Rough figures, taken from calculations and perturbed at random.

We consider the Cd_Ga-O_N complex in wurtzite gallium nitride, for which the approximate DFT (r2SCAN) ΔE relative to the closest pair (lowest found, q = 0, d = 3.23 Å) is about 0.7 eV.
For the As_Ga-V_Ga complex in zinc-blende gallium arsenide (remark: As_Ga–v_Ga can rearrange into a lower defect), we find the approximate DFT (r2SCAN) ΔE relative to the closest pair (lowest found, q = -1, d = 5.67 Å) to be 0.47 eV.
Based on approximate DFT (r2SCAN), the ΔE relative to the closest pair (lowest found, q = -1, d = 4.71 Å) for B on Ge's site next to Si on Ge's site in diamond-cubic Ge (Fd-3m) is estimated at -0.12 eV.
Next is C on O's site next to Y on Zr's site in HfZrO4 (Pc, an ordered alloy), where approximate DFT (r2SCAN) puts the ΔE relative to the closest pair (lowest found, q = -3, d = 4.18 Å) at about -0.4 eV.
The approximate DFT (r2SCAN) functional places the ΔE relative to the closest pair (lowest found, q = 0, d = 4.57 Å) for the Sr_Zr-V_O complex in monoclinic zirconia (P21/c, monoclinic) at about 1.04 eV.
Applied to F on O's site next to a vacancy of Zr in ZrSiO4 (I41/amd), approximate DFT (r2SCAN) gives the ΔE relative to the closest pair (lowest found, q = -3, d = 4.55 Å) as about 0.9 eV.
We consider the Nb_Ti-V_O complex in anatase titanium dioxide, for which the approximate DFT (r2SCAN) ΔE relative to the closest pair (lowest found, q = +3, d = 3.87 Å) is -0.08 eV.
The approximate DFT (r2SCAN) number for the ΔE relative to the closest pair (lowest found, q = +1, d = 4.28 Å) of the Y_Hf-V_O complex in monoclinic hafnium oxide (P21/c, monoclinic) is about 0.59 eV.
The table lists the approximate DFT (r2SCAN) ΔE relative to the closest pair (lowest found, q = +1, d = 4.65 Å) for the Sr_La-V_O complex in rhombohedral lanthanum aluminate (R-3c, rhombohedral) as about -0.02 eV.
At the approximate DFT (r2SCAN) level, the ΔE relative to the closest pair (lowest found, q = 0, d = 5.91 Å) for the Sn_In-Zn_In complex in ZB indium phosphide is about 0.11 eV.
With approximate DFT (r2SCAN), the ΔE relative to the closest pair (lowest found, q = +3, d = 4.51 Å) for Zr on Y's site next to a vacancy of O in cubic Y2O3 (Ia-3) is about 0.11 eV.
Applied to the Nb_W-V_Se complex in 2H-tungsten diselenide, approximate DFT (r2SCAN) gives the ΔE relative to the closest pair (lowest found, q = -1, d = 5.28 Å) as 0.05 eV.
At the approximate DFT (r2SCAN) level, the ΔE relative to the closest pair (lowest found, q = 0, d = 4.9 Å) for Sn on In's site next to Zn on Ga's site in InGaZnO4 (P2/m, an ordered alloy) is 0.0 eV.
Applied to the B_C-N_C complex in diamond (carbon), approximate DFT (r2SCAN) gives the ΔE relative to the closest pair (lowest found, q = 0, d = 3.56 Å) as about 1.61 eV.
